Approximate values from a learned model (not calculations):

Crystal; Theory; Remark; VBO (Si0.71875Ge0.28125 relative to Si) [eV]
SiGe (Ge content 28.125%)/Si interface, pseudomorphic on GaAs(110); ML-HSE06+SOC; this method failed a lab check; 0.2